Output of a DFT surrogate for known or invented materials (not calculations):

calcium peroxide (CaO2) (space group I4/mmm) / ML-r2SCAN / gap slope with pressure 9 meV/GPa